Estimates from a network trained on simulations for materials that may not exist (not first-principles results).

[ML-r2SCAN+rVV10 with HSE06 band edges] SrMnO3(111) (Pm-3m)/SnF4(001) (I4/mmm) heterostructure: E_v(SrMnO3) - E_v(SnF4) = 4.19 eV
[ML-r2SCAN+rVV10 with HSE06 band edges] Mg2SiO4(100) (Pnma)/AgScO2(0001) (R-3m) heterostructure: E_v(Mg2SiO4) - E_v(AgScO2) = -1.98 eV
[ML-r2SCAN+rVV10 with HSE06 band edges] HfS2(0001) (P-3m1)/Ga2Te5(101) (I4/m) heterostructure: E_v(HfS2) - E_v(Ga2Te5) = -1.26 eV
[ML-r2SCAN+rVV10 with HSE06 band edges] Ga2AsP(100) (P-4m2) [zincblende (110)]/Xe(110) (Fm-3m) heterostructure: E_v(Ga2AsP) - E_v(Xe) = 3.01 eV
[ML-r2SCAN+rVV10 with HSE06 band edges] AgInSe2(101) (I-42d)/BaMoO4(101) (I4_1/a) heterostructure: E_v(AgInSe2) - E_v(BaMoO4) = 2.55 eV
[ML-r2SCAN+rVV10 with HSE06 band edges] Rb2CaH4(001) (I4/mmm)/Si(100) (Fd-3m) heterostructure: E_v(Rb2CaH4) - E_v(Si) = -1.80 eV
[ML-r2SCAN+rVV10 with HSE06 band edges] BaSiF6(11-20) (R-3m)/InSe(0001) (R3m) heterostructure: E_v(BaSiF6) - E_v(InSe) = -4.67 eV
[ML-r2SCAN+rVV10 with HSE06 band edges] Fm-3m K2SnCl6(100) on Pbam PbZrO3(100): E_v(K2SnCl6) - E_v(PbZrO3) = -1.89 eV
[ML-r2SCAN+rVV10 with HSE06 band edges] AsS2(100) (P2_1)/Na2Se(111) (Fm-3m) heterostructure: E_v(AsS2) - E_v(Na2Se) = -0.65 eV
[ML-r2SCAN+rVV10 with HSE06 band edges] MgF2(110) (P4_2/mnm)/CsH(100) (Fm-3m) heterostructure, fit 3: E_v(MgF2) - E_v(CsH) = -6.20 eV
[ML-r2SCAN+rVV10 with HSE06 band edges] ZnGeN2(100) (Pna2_1)/HfO2(100) (Pca2_1) heterostructure: E_v(ZnGeN2) - E_v(HfO2) = 1.74 eV
[ML-r2SCAN+rVV10 with HSE06 band edges] RbMnF3(100) (Pm-3m)/Bi2In4S9(001) (P2_1/m) heterostructure, fit 2: E_v(RbMnF3) - E_v(Bi2In4S9) = -0.47 eV
[ML-r2SCAN+rVV10 with HSE06 band edges] BaPdS2(010) (Cmcm)/AgGaSe2(103) (I-42d) heterostructure: E_v(BaPdS2) - E_v(AgGaSe2) = -0.14 eV
[ML-r2SCAN+rVV10 with HSE06 band edges] SiGe(110) (F-43m)/Sr3BiN(110) (Pm-3m) heterostructure: E_v(SiGe) - E_v(Sr3BiN) = -0.13 eV
[ML-r2SCAN+rVV10 with HSE06 band edges] Ba3V2O8(0001) (R-3m)/BaSe3(100) (P-42_1m) heterostructure: E_v(Ba3V2O8) - E_v(BaSe3) = -0.37 eV
[ML-r2SCAN+rVV10 with HSE06 band edges] C2/m Sc2Si2O7(010) on P-3m1 La2O3(0001): E_v(Sc2Si2O7) - E_v(La2O3) = -0.85 eV
[ML-r2SCAN+rVV10 with HSE06 band edges] La2O3(0001) (P-3m1)/PbS(100) (Fm-3m) heterostructure: E_v(La2O3) - E_v(PbS) = -2.22 eV
[ML-r2SCAN+rVV10 with HSE06 band edges] AlAs(110) (F-43m)/TlSe(211) (I4/mcm) heterostructure: E_v(AlAs) - E_v(TlSe) = -0.50 eV
[ML-r2SCAN+rVV10 with HSE06 band edges] WS2(0001) (P6_3/mmc)/FeSe2(010) (Pnnm) heterostructure, fit 3: E_v(WS2) - E_v(FeSe2) = 0.14 eV
[ML-r2SCAN+rVV10 with HSE06 band edges] MgBr2(0001) (P-3m1)/Ge(100) (Fd-3m) heterostructure: E_v(MgBr2) - E_v(Ge) = -3.59 eV
[ML-r2SCAN+rVV10 with HSE06 band edges] InP(111)B (F-43m)/CaTa4O11(11-20) (P6_322) heterostructure: E_v(InP) - E_v(CaTa4O11) = 2.82 eV
[ML-r2SCAN+rVV10 with HSE06 band edges] BaSrTi2O6(100) (I4mm) [perovskite (110)]/SiC(110) (F-43m) heterostructure: E_v(BaSrTi2O6) - E_v(SiC) = -2.22 eV
[ML-r2SCAN+rVV10 with HSE06 band edges] Cu2S(100) (P4_32_12)/SrTe(100) (Fm-3m) heterostructure: E_v(Cu2S) - E_v(SrTe) = -0.13 eV
[ML-r2SCAN+rVV10 with HSE06 band edges] LaAlO3(110) (Pm-3m)/K2PdCl4(100) (P4/mmm) heterostructure: E_v(LaAlO3) - E_v(K2PdCl4) = -0.26 eV